Learned estimates of DFT results for materials that may not exist.

Q: What does ML-r2SCAN+rVV10 give for RbNdS2(10-14) [R-3m] deposited on hafnium oxide (111) [Fm-3m]?
A: The shortest interatomic distance across the interface is 2.39 angstrom.